ML estimates for known or invented materials.

[ML-r²SCAN and r²SCAN+rVV10] TlAsSe3 in Cmc2_1: high-frequency dielectric constant = 14.5
[ML-r²SCAN+rVV10 with HSE06 band edges] Rh(001) in contact with NaCl(001): E_c − E_F at the interface = 2.67 eV
[ML-r²SCAN+rVV10] P63/mmc TiSe(10-10) on Cmcm NbB(010) (remark: this method failed a lab check): W_sep = 2.77 J/m^2
[ML-r²SCAN+rVV10] Immm V3B4(110) on Fm-3m Yb(100) (remark: this method failed a lab check): W_sep = 2.67 J/m^2
[ML-r²SCAN] MoRu3 in P-6m2: direction-averaged coefficient of linear thermal expansion (CLTE) at 300 K = 7.0 10⁻⁶/K
[ML-r²SCAN+rVV10] Co3Tc2OsP3 in Pnma, (121) surface: E_vac − E_F = 4.86 eV
[ML-r²SCAN] Ba2SrTi2Ga4 in P-1: estimated band gap = 0.00 eV
[ML-r²SCAN+rVV10 with HSE06 band edges] ZrMo2O8(20-1) grown on trigonal GeO2(10-10): band offset VBM(film) − VBM(substrate) = 0.69 eV
[ML-r²SCAN+rVV10] non-crystalline Ge0.64S0.23Li0.13 (remark: a learned potential made the glass): per-atom formation energy = -0.17 eV/atom
[ML-HSE] ScVO2(SO3)2 in P1, O vacancy (remark: further charges may be stable): trap level E_t − E_v (0/1−) = 2.62 eV
[ML-r²SCAN] crystalline HfLu/a-ZrO2 interface (remark: a learned potential made the glass; this method failed a lab check): effective work function of the metal on the dielectric = 3.51 eV
[ML-r²SCAN+rVV10] Na7BiS2 (100) in P4_12_12: valence band maximum below the vacuum level = 2.85 eV
[ML-r²SCAN] amorphous SiO2/HfO2 interface modified by an oxide layer of 50 at.% Ac and 50 at.% Ti on a cation basis (remark: a learned potential made the glass; this method failed a lab check; the HfO2 is largely crystalline): change in threshold voltage = -0.376 V
[ML-r²SCAN+rVV10] Ba2IrN in I-42d: modulus of elasticity in shear = 17.0 GPa
[ML-r²SCAN+rVV10] non-crystalline Si-Mo (40 at.% Mo, balance Si, 1.787 g/cm3) (remark: a learned potential made the glass): per-atom formation energy = 0.12 eV/atom
[ML-r²SCAN+rVV10 with HSE06 band edges] Ti2AlN(0001)/NaInSe2(01-12) interface (remark: this method failed a lab check): E_c − E_F at the interface = 0.16 eV